Estimates, from a fitted model

IIRC the ML-estimated compression modulus of Al4Gd is around 77 GPa.

Answer: the room-temperature ML-estimated bulk modulus of Zr2PdCd is 65 GPa.

The material of interest, PdCd3Se4, has an ML-estimated bulk modulus of 62 gigapascals.

For the model, CoCuSe2O gets an ML-estimated compression modulus of 73 GPa.

The ML-estimated bulk modulus of Ni2GeSe4 is roughly 66 GPa.

Panel (b): palladium pernitride, room-temperature ML-estimated bulk modulus 112 GPa.

Reminder to self: ML-estimated bulk modulus of ReGeO3 = 117 GPa.

Keep in mind that the ML-estimated modulus of compression of TaAl3In2O10 is 189 GPa.

The room-temperature ML-estimated compression modulus in Ga6P is 39.8 GPa.

Example 2.3. Ru1.02Mo0.87Ni0.11P0.97Si0.03 has an ML-estimated bulk modulus of 243 GPa.

pretty sure the ML-estimated bulk modulus of Rb4CuCl6 is 19 gigapascals

yeah Co2Ag (P6_3/mmc) has an ML-estimated bulk modulus of 160 GPa

K0.5Na1.5MgC2O6: ML-estimated bulk modulus = 67 GPa